Estimated by a model fitted to DFT

ML-r2SCAN+rVV10 gives Im-3m Cs (111) on Fm-3m Au (110) an ideal work of separation of 1.3 J m-2.

ML-r2SCAN+rVV10 gives P4_2/mnm MgH2 (101) on Pnma BeAl2O4 (100) an ideal work of separation of 1.86 J m-2.

ML-r2SCAN+rVV10 predicts that Fd-3m LaNi2(100) on Fm-3m SrO(100) (remark: this method failed a lab check: work of separation) has an ideal work of separation of 1.28 J m-2.

ML-r2SCAN+rVV10 gives P4/mmm MnPd (001) on I4/mcm V5Si3 (100) an ideal work of separation of 4.1 J m-2.

ML-r2SCAN+rVV10 predicts that P63/mmc Dy(10-10) on Pnnm FeP2(101) (remark: this method failed a lab check: work of separation) has an ideal work of separation of 3.7 J m-2.

ML-r2SCAN+rVV10 gives R-3m LiPb (11-20) on I4/mmm Bi2O2Se (103) (remark: this method failed a lab check: work of separation) an ideal work of separation of 0.94 J m-2.

ML-r2SCAN+rVV10 predicts that Pmmn Cu3Ge (001) on Cmcm YGe3 (001) has an ideal work of separation of 1.93 J m-2.

ML-r2SCAN+rVV10 predicts that P6_3mc GaN (10-10) on R-3m CaUO4 (01-12) has an ideal work of separation of 1.11 J m-2.

ML-r2SCAN+rVV10 predicts that Fm-3m Cu(111) on Immm V3B4(001) has an ideal work of separation of 3.76 J m-2.

ML-r2SCAN+rVV10 gives P-3m1 Ni2In3(01-11) on P-4m2 CdZnTe2(001) [zincblende (100)] (remark: this method failed a lab check: work of separation) an ideal work of separation of 0.92 J m-2.

ML-r2SCAN+rVV10 gives R-3c AlF3 (01-12) on Pnma NdBO3 (101) an ideal work of separation of 1.1 J m-2.

ML-r2SCAN+rVV10 gives I4/mcm Cr5B3 (101) on I4/mmm K2HgO2 (001) (remark: this method failed a lab check: work of separation) an ideal work of separation of 0.69 J m-2.

ML-r2SCAN+rVV10 gives Pa-3 RuS2(100) on Cmc21 K2Se3(010) an ideal work of separation of 0.87 J m-2.

ML-r2SCAN+rVV10 predicts that Pm-3m NiAl (110) on I-42d CuInS2 (110) (remark: this method failed a lab check: work of separation) has an ideal work of separation of 1.29 J m-2.

ML-r2SCAN+rVV10 gives P42/mnm MgSb2O6(100) on F-43m GaN(110) an ideal work of separation of 3.59 J m-2.

ML-r2SCAN+rVV10 predicts that Zn(0001) on CaZrO3(001) (orthorhombic perovskite structure) (remark: this method failed a lab check: a work of adhesion's change between two substrates) has an ideal work of separation of 0.79 J m-2.